According to ML-r²SCAN, the V_Ti× defect in PtTi4N3 (space group No. 194) (Ti-rich growth conditions) has a formation energy E_f of 2.81 eV. According to ML-r²SCAN, Mn3Si2Sn4Pt6 (space group P-6) (remark: without LO-TO splitting) has a highest optical phonon frequency at Γ of 366 1/cm. At the ML model of the study of adsorption in HSE06+D4 (starting from r²SCAN's structures) level, the BeZnCd2Te4(102) surface (space group No. 121) shows a H adsorption energy (HSE06+D4) of 1.34 eV. According to ML-RPBE, the WPd2Pt2(111) surface (space group No. 12) has a RPBE adsorption energy of O of -0.58 eV. At the ML-r²SCAN level, the Pt3Sn(10-12) surface (space group No. 194) shows a surface energy σ of 1.44 J/m². According to ML-r²SCAN, Rb9Y2S3O12F9 (space group No. 1) has a static k value of 7.6. According to ML-r²SCAN, Ga and Cu on each other's sites in Zr5GaCu3 (space group P63/mcm) (charge: 0) has an antisite pair formation energy (nearby sites) of 0.39 eV. According to ML-r²SCAN with HSE06 band edges, Zn on Sr's site in Ba5SrO6 (space group C2/m) (remark: further charges may be stable) has a (1+/0) defect level above the top of the valence band of 0.52 eV. At the ML-r²SCAN+rVV10 level, the K(110)/Nb2C(01−11) interface (remark: this method failed a lab check) shows a W_sep of 0.87 J/m². According to ML-HSE06, C8H16N2O12Se2V2 (space group No. 2) has a predicted E_gap of 3.74 eV. At the ML-HSE06 level, Na3AlF6 (space group No. 87) shows a predicted E_gap of 9.14 eV. According to ML-r²SCAN, Co4PdPt (space group No. 123) has a plasma energy of 6.53 eV.